At the ML-r²SCAN level, Al2Ni9Cu (space group P4/mmm) shows a largest principal value of ωp of 4.55 eV.
According to ML-r²SCAN, Ni₂HfY (space group No. 59) has a largest principal value of ωp of 4.17 eV.
According to ML-r²SCAN, TaMnCu₂Mo₂Au₂ (space group No. 164) has a largest principal value of ωp of 3.33 eV.
At the ML-r²SCAN level, BaLa2HfZnIn2Ga (space group Pm) shows a largest principal value of ωp of 2.48 eV.
According to ML-r²SCAN, RhGa₆Bi₂ (space group No. 187) has a largest principal value of ωp of 6.00 eV.
At the ML-r²SCAN level, Sc₄Ir₂Zn (space group No. 166) shows a largest principal value of ωp of 3.87 eV.
According to ML-r²SCAN, Pd₅Al (space group No. 12) has a largest principal value of ωp of 5.37 eV.
At the ML-r²SCAN level, Ti₈Cr₄Ge₈B₃ (space group No. 1) shows a largest principal value of ωp of 2.02 eV.
At the ML-r²SCAN level, ScPd₈Cu₂ (space group No. 12) shows a largest principal value of ωp of 3.75 eV.
According to ML-r²SCAN, YPtSn (space group No. 189) has a largest principal value of ωp of 4.10 eV.
According to ML-r²SCAN, ordered ZnGa₁.₇₅Al₀.₂₅ (space group No. 164) has a largest principal value of ωp of 9.84 eV.
According to ML-r²SCAN, Cu4CaP (space group C2/m) has a largest principal value of ωp of 4.89 eV.
At the ML-r²SCAN level, V₃O (space group No. 162) shows a largest principal value of ωp of 3.36 eV.
At the ML-r²SCAN level, Ca₂CS (space group No. 194) shows a largest principal value of ωp of 2.41 eV.
At the ML-r²SCAN level, BaIr2P9 (space group P6/mmm) shows a largest principal value of ωp of 2.42 eV.
According to ML-r²SCAN, PdHf3Se6 (space group R-3) has a largest principal value of ωp of 1.01 eV.